Calculated results with some random noise added

## monoclinic HfO2 (P21/c), H_i interstitial beside Nb substituting for Hf
approximate HSE06 results
binding energy (positive if they attract) (Nb_Hf(+1) + H_i(-1) → Nb_Hf–H_i(0)): 0.48 eV